{"formula": "melt-quenched amorphous Mg–Te–O (33.3 at.% Mg, 11.1 at.% Te and 55.6 at.% O)", "xc": "ML-r2SCAN+rVV10", "remark": "a learned potential made the glass", "modulus of elasticity in tension [GPa]": 95}
{"formula": "melt-quenched amorphous GeAsTe (atomic ratio Ge:As:Te = 17:31:52)", "xc": "ML-r2SCAN+D3", "remark": "a learned potential made the glass", "energy of formation (E_form) [eV/atom]": 0.10}
{"formula": "Ti₃Cd₂AlBC", "sg": "R3̄m, rhombohedral", "xc": "ML-r2SCAN", "remark": "without LO-TO splitting", "ω_max(Γ) [cm^-1]": 727}
{"formula": "single-layer WS₂/Td-MoTe₂", "xc": "ML-r2SCAN+rVV10 with HSE06 band edges", "remark": "this method failed a lab check", "n-SBH [eV]": 0.95}